Properties predicted by machine learning for possibly hypothetical materials (not calculations)

We ran ML-HSE06 on Cs3SrAg7F17 (cesium strontium silver fluoride) (P-3m1, trigonal) and found that its estimated energy gap is 0.00 eV. We ran ML-HSE06 on Rb3HfFe4Se4O5 (C2/m) and found that its estimated energy gap is 1.64 eV. We ran ML-PBE0 on K2Cr3Hf4C3O24 (C2, monoclinic) and found that its estimated energy gap is 4.58 eV. When GaTaN2 (gallium tantalum nitride) (P6_3/mmc, hexagonal) is calculated with ML-HSE06, the estimated energy gap is 0.44 eV. When Ni2GaIrO6 (nickel gallium iridium oxide) (P2_1/c, monoclinic) is calculated with ML-HSE06, the estimated energy gap is 1.12 eV. We ran ML-HSE06 on K5YZr3Se8 (potassium yttrium zirconium selenide) (P3m1, trigonal) and found that its estimated energy gap is 0.07 eV. When Ca6P3As (P2_1/c, monoclinic) is calculated with an ML model of an optimally tuned hybrid with spin-orbit coupling, the estimated energy gap is 2.19 eV. We ran ML-HSE06 on C28H24N2O4S2 (P-1, triclinic) and found that its estimated energy gap is 3.09 eV. We ran ML-HSE06 on Cu2Si2O5 (P2_1/c, monoclinic) and found that its estimated energy gap is 3.26 eV. We ran an ML model of an optimally tuned hybrid with spin-orbit coupling on Cu2MoS4 (copper(I) tetrathiomolybdate) (I-42m, tetragonal) and found that its estimated energy gap is 2.17 eV. When BaPaO2N (Cc) is calculated with ML-HSE06, the estimated energy gap is 3.61 eV. We ran ML-QSGW on Al3SbAs2 (Cmc2_1, orthorhombic) and found that its estimated energy gap is 2.56 eV. When Rb3LiNb4(PO4)8 (P1, triclinic) is calculated with ML-HSE06, the estimated energy gap is 4.51 eV. We ran ML-DD-RSH-CAM with spin-orbit coupling on Ga7AsN6 (R3) and found that its estimated energy gap is 2.49 eV. We ran ML-HSE06 on Nb15Te10Ru10Br24F16 (C2/m) and found that its estimated energy gap is 0.52 eV. We ran ML-DD-r2SCANH with spin-orbit coupling on Pb8Ti15GeO48 (Cm, monoclinic) and found that its estimated energy gap is 2.86 eV.